Surrogate-model predictions

Mo3Ga(100) (Pm-3n) on RuAl(111) (Pm-3m) by ML-predicted r2SCAN+rVV10 => ideal work of separation 5.6 J/m2
Fe(110)/PtSi(011) interface by ML-predicted r2SCAN+rVV10 (remark: this method has passed no lab check, and failed one on pairs that react) => ideal work of separation 3.4 J/m2
TiW(110) (Fd-3m) [bcc (110)] on Ba2PCl(10-14) (R-3m) by ML-predicted r2SCAN+rVV10 (remark: this method failed a lab check: work of separation) => ideal work of separation 1.7 J/m2
NiTiO3(0001) (R-3) on HfSe2(0001) (P-3m1) by ML-predicted r2SCAN+rVV10 => ideal work of separation 0.7 J/m2
Co(0001) on Zr-ended ZrB2(0001) (aluminium diboride structure) by ML-predicted r2SCAN+rVV10 (remark: this method has passed no lab check, and failed one on pairs that react) => ideal work of separation 4.8 J/m2
BaZrO3(110) (Pm-3m) on BeTe(110) (F-43m) by ML-predicted r2SCAN+rVV10 => ideal work of separation 1.6 J/m2
Pm-3m CsAu(100) on Pca21 PtGeSe(100) by ML-predicted r2SCAN+rVV10 => ideal work of separation 1.1 J/m2
HfH2(101) (I4/mmm) on Sr2Sn(100) (Pnma) by ML-predicted r2SCAN+rVV10 (remark: this method failed a lab check: work of separation) => ideal work of separation 0.8 J/m2
Fm-3m Ag(100) on I222 Ag2BaSnSe4(001) by ML-predicted r2SCAN+rVV10 (remark: this method failed a lab check: work of separation) => ideal work of separation 0.8 J/m2
Cmcm BaPd(010) on P212121 ZnO2H2(010) by ML-predicted r2SCAN+rVV10 (remark: this method failed a lab check: work of separation) => ideal work of separation 1.5 J/m2
Pd(110) (Fm-3m) on Pd3B(010) (Pnma) by ML-predicted r2SCAN+rVV10 => ideal work of separation 3.3 J/m2
F-43m AgI(110) on P63/mmc WSe2(0001) by ML-predicted r2SCAN+rVV10 => ideal work of separation 0.2 J/m2
F-43m YPtSb(100) on I4/mmm Ca4P2O(001) by ML-predicted r2SCAN+rVV10 => ideal work of separation 1.7 J/m2
SrPd5(10-10) (P6/mmm) on CaCN2(01-12) (R-3m) by ML-predicted r2SCAN+rVV10 (remark: this method failed a lab check: work of separation) => ideal work of separation 1 J/m2
I4/mmm Pa(110) on Fd-3m LiGa(110) by ML-predicted r2SCAN+rVV10 => ideal work of separation 2.7 J/m2
FePt(001) (P4/mmm) on W5Si3(100) (I4/mcm) by ML-predicted r2SCAN+rVV10 => ideal work of separation 3.8 J/m2
Al(100) (Fm-3m) on BiCuS2(001) (Pnma) by ML-predicted r2SCAN+rVV10 (remark: this method failed a lab check: work of separation) => ideal work of separation 1 J/m2
Ag(001) on SiO2(100) (rutile structure) by ML-predicted r2SCAN+rVV10 (remark: this method failed a lab check: a work of adhesion's change between two substrates) => ideal work of separation 0.5 J/m2
LaZn5(0001) (P6/mmm) on Ti6Ge5(110) (Ibam) by ML-predicted r2SCAN+rVV10 => ideal work of separation 2.8 J/m2
Fm-3m Pt(110) on Cmc21 ZrGeTe4(010) by ML-predicted r2SCAN+rVV10 (remark: this method failed a lab check: work of separation) => ideal work of separation 2 J/m2
Bi(01-12) (R-3m) on W(110) (Im-3m) by ML-predicted r2SCAN+rVV10 => ideal work of separation 2.6 J/m2
In(101)/SrMoO4(112) interface by ML-predicted r2SCAN+rVV10 (remark: this method failed a lab check: a work of adhesion's change between two substrates) => ideal work of separation 0.5 J/m2
Be(0001)/corundum-structured In2O3(01−12) interface by ML-predicted r2SCAN+rVV10 (remark: this method failed a lab check: a work of adhesion's change between two substrates) => ideal work of separation 2 J/m2
Tl(0001)/BaWO4(101) interface by ML-predicted r2SCAN+rVV10 (remark: this method failed a lab check: a work of adhesion's change between two substrates) => ideal work of separation 0.4 J/m2